Surrogate-model predictions

| crystal | symmetry | case | functional | remark | result |
|---|---|---|---|---|---|
| 4H-SiC | - | hydrogen at a carbon site beside beryllium replacing a carbon atom | ML-estimated HSE06 | - | reaction energy gain for Be_C(-1) + H_C(+1) → Be_C–H_C(0) 1.77 eV |
| zinc-blende GaAs | - | Ge_Ga-Sb_Ga complex | ML-HSE06 | - | binding energy (positive if they attract) (Fermi level at the conduction band's bottom) -0.31 eV |
| c-In2O3 | - | Hf_In-W_In pair | ML-estimated HSE06 | - | binding energy at E_F = the conduction band's bottom -0.53 eV |
| zinc-blende InP | - | Cd substituting for In adjacent to a single Ca atom replacing In | ML-estimated HSE06 | - | E_B (neutral) 0.1 eV |
| cubic Y2O3 | - | Be on Y's site next to F on O's site | surrogate HSE06 | - | fixed-charge binding energy for Be_Y(-1) + F_O(-1) → Be_Y–F_O(-2) 0.46 eV |
| α-Al2O3 | - | S atom occupying an O site paired with Sn substituting for Al | surrogate HSE06 | - | binding energy (positive if they attract) (Fermi level at mid-gap) 0.41 eV |
| monoclinic ZrO2 | - | C_Zr-C_Zr complex | ML-estimated HSE06 | shallow levels aren't counted | +1/0 ionization level above the VBM 1.09 eV |
| diamond cubic Si | - | complex formed by a substitutional vanadium dopant and a substitutional N dopant | ML-hybrid DFT (HSE06) | - | pairing energy for neutral defects (isolated defects minus complex) 1.76 eV |
| cuprite Cu2O | - | Fe in interstitial configuration with charge +2 | surrogate r2SCAN | - | kinetic barrier to long-range diffusion 0.6 eV |
| zinc-blende ZnTe | - | interstitial Br atom in charge state +1 | ML-estimated r2SCAN | - | migration energy 0.68 eV |
| α-quartz SiO2 | - | Te atom occupying an O site beside N replacing an O atom | estimated HSE06 | shallow levels aren't counted | transition level above valence band (+3/+2) 0.28 eV |
| monoclinic HfO2 | P21/c | complex of substitutional Sc on the Hf sublattice and interstitial Co | ML-estimated HSE06 | shallow levels aren't counted | transition level below conduction band (+2/+1) 4.04 eV |
| HfZrO4 | Pc | 1NN complex of Lu on the Zr sublattice with one Be atom in place of a host Zr atom, an ordered alloy | ML-HSE06 | shallow levels aren't counted | ε(-1/-3) above the valence band maximum 1.78 eV |
| bulk 2H-WSe2 | - | nearest-neighbour pair of B substituting for W and Ti substituting for W | estimated HSE06 | shallow levels aren't counted | thermodynamic 0/-1 level above the valence band 0.25 eV |
| bulk hexagonal BN | - | Mg_B substitutional defect in the first coordination shell of C at a site normally held by N | ML-HSE06 | - | binding energy (positive if they attract) (between neutral defects) 1.25 eV |
| wurtzite AlN | - | complex of indium substituting for aluminum and oxygen at a nitrogen site | ML-predicted HSE06 | - | association energy for In_Al(0) + O_N(-1) → In_Al–O_N(-1) 1.22 eV |
| diamond | - | Ru on interstitial sites with charge +2 | ML-HSE06 | - | rate-limiting migration barrier 3.29 eV |
| molybdenite (MoS2) | P63/mmc | In_Mo-Nb_Mo complex | surrogate HSE06 | - | energy lowering upon pairing, In_Mo(-2) + Nb_Mo(-1) → In_Mo–Nb_Mo(-3) -0.89 eV |
| zircon, ZrSiO4 | - | La_Zr-Nb_Si complex | estimated HSE06 | - | binding energy, neutral complex from neutral partners 4.56 eV |
| β-Ga2O3 | - | nearest-neighbour configuration of one F atom in place of a host O atom and an extra Mn atom between lattice sites | ML-HSE06 | - | pair binding energy at total charge +3 -0.84 eV |
| α-quartz GeO2 | - | interstitial H and a single H interstitial on neighbouring sites | ML-HSE06 | - | binding energy associated with H_i(-1) + H_i(+1) → H_i–H_i(0) 2.64 eV |
| diamond-cubic Ge | Fd-3m | B replacing a Ge atom next to a F_Ge substitution | surrogate HSE06 | shallow levels aren't counted | transition level above valence band (+1/0) 0.44 eV |
| crystalline InGaZnO4, with Ga and Zn ordered in rows | - | Li on Zn's site next to interstitial Mn | ML-HSE06 | shallow levels aren't counted | transition level above valence band (+1/0) 2.73 eV |
| zinc-blende AlAs | - | N on As's site next to Sn on Al's site | estimated HSE06 | - | stabilization energy of the pair in N_As(0) + Sn_Al(+1) + e⁻ → N_As–Sn_Al(0) 0.41 eV |
| zinc-blende ZnSe | - | first-neighbour pair formed by In substituting for Zn and Mg substituting for Zn | ML-predicted HSE06 | - | binding energy for all-neutral constituents 0.05 eV |
| GaSb | - | +1 state of substitutional Ta on the Ga sublattice diffusing with a Ga vacancy, zinc-blende | ML-predicted r2SCAN | - | kinetic barrier to long-range diffusion 1.78 eV |
| rhombohedral LaAlO3 | - | C on O's site next to Zr on La's site | surrogate HSE06 | shallow levels aren't counted | +3/+1 thermodynamic level (from VBM) 2.66 eV |
| wurtzite ZnO | P63mc | phosphorus atom occupying a zinc site paired with an extra, interstitial iron atom | ML-HSE06 | shallow levels aren't counted | transition level for +2/+1 relative to the VBM 1.88 eV |
| Si2N2O | Cmc21 | Ca on Si's site next to interstitial Cr | ML-HSE06 | shallow levels aren't counted | (0/-1) level measured from the valence band maximum 2.63 eV |
| gallium mononitride (GaN) | - | complex formed by interstitial hydrogen and interstitial vanadium | ML-estimated DFT-HSE06 | shallow levels aren't counted | (+1/0) charge transition level above the VBM 2.68 eV |
| wurtzite BeO | - | Ca on Be's site next to F on O's site | estimated HSE06 | shallow levels aren't counted | position of the -1/-3 level above the VBM 8.7 eV |
| TiO2 | I41/amd | migration of interstitial Al, anatase, charge +1 | ML-estimated HSE06 | - | hopping barrier for long-range diffusion 1.4 eV |